Approximate values from a learned model for possibly hypothetical materials (not first-principles results)

ML-r2SCAN+rVV10 predicts that V3AsO9 (010) in Cc, no. 9 has a surface energy σ of 0.48 J/m^2.

ML-r2SCAN+rVV10 predicts that amorphous Al41Hf36Zr23 oxynitride with 38% N (remark: a learned potential made the glass) has a density of 6.51 g/cm^3.